Estimated by a model fitted to DFT

monoclinic HfO₂ (P2₁/c), Y–Cu defect pair (Y_Hf–Cu_Hf); estimated HSE06 (remark: shallow levels aren't counted); transition level above valence band (-1/-2): 1.43 eV
GaN, Ni–Zr defect pair (Niᵢ–Zr_Ga); ML-predicted HSE06 (remark: shallow levels aren't counted); transition level above valence band (+3/+2): 0.23 eV